Estimated by a model fitted to DFT

According to estimated r2SCAN+rVV10, P6/mmm ZrB2(0001) on R-3m Ba3P2O8(0001) (remark: this method failed a lab check: work of separation) has a work of separation per unit area of 0.5 J m-2.
According to estimated r2SCAN+rVV10, Pnma GdScO$_3$ (110) covered by Cmc2$_1$ Si$_2$N$_2$O (100) has a work of separation per unit area of 2.9 J m-2.
At the estimated r2SCAN+rVV10 level, Immm RbO (013) covered by P4/nmm Bi$_2$OS$_2$ (001) shows a work of separation per unit area of 0.2 J m-2.
According to estimated r2SCAN+rVV10, Ccce AuSn$_4$ (010) covered by P6$_3$/mmc Ru (0001) has a work of separation per unit area of 2.8 J m-2.